ML-r2SCAN gives FrAg(NO3)2 (Pm) (remark: without LO-TO splitting) a top optical phonon of 1431 cm-1.

ML-r2SCAN predicts that rhombohedral Ra3Ir2O9 (No. 167) (remark: without LO-TO splitting) has a top optical phonon of 741 cm-1.

ML-HSE06 predicts that tetragonal SmTiO3Cl (No. 111) (remark: without LO-TO splitting) has a top optical phonon of 808 cm-1.

ML-r²SCAN+rVV10 gives Tm2GeTe4 (P21/c) (remark: without LO-TO splitting) a top optical phonon of 183 cm-1.

ML-r²SCAN+rVV10 predicts that Cu6MnTaS8 (P-4m2) (remark: without LO-TO splitting) has a top optical phonon of 438 cm-1.

ML-PBEsol+U predicts that orthorhombic Ra3Mo2O7 (No. 69) (remark: without LO-TO splitting) has a top optical phonon of 663 cm-1.

ML-r2SCAN gives triclinic BeAl2SiO6 (No. 2) (remark: without LO-TO splitting) a top optical phonon of 1028 cm-1.

ML-r²SCAN+U gives Cu5O4Cl (P21/m) (remark: without LO-TO splitting) a top optical phonon of 632 cm-1.

ML-r2SCAN predicts that Ga2Al2GeO8 (C2/m) (remark: without LO-TO splitting) has a top optical phonon of 839 cm-1.

ML-r2SCAN gives orthorhombic BaPdO2 (No. 63) (remark: without LO-TO splitting) a top optical phonon of 560 cm-1.

ML-r2SCAN gives monoclinic Li3La6FeIr2O18 (No. 14) (remark: without LO-TO splitting) a top optical phonon of 711 cm-1.

ML-r²SCAN+rVV10 gives trigonal CaCd4S5 (No. 156) (remark: without LO-TO splitting) a top optical phonon of 339 cm-1.

ML-r2SCAN gives Na2AgRuF8 (Cmmm) (remark: without LO-TO splitting) a top optical phonon of 603 cm-1.

ML-r2SCAN gives monoclinic CaMg2Al2N4 (No. 8) (remark: without LO-TO splitting) a top optical phonon of 785 cm-1.

ML-r²SCAN+rVV10 gives trigonal K6Li4Tl5V5Se20 (No. 143) (remark: without LO-TO splitting) a top optical phonon of 473 cm-1.

ML-r²SCAN+U gives trigonal BiCoSeO6 (No. 163) (remark: without LO-TO splitting) a top optical phonon of 721 cm-1.